As2PI15 (C2/c)
functional: ML-r²SCAN+rVV10
conduction-band effective mass: 1.15 m0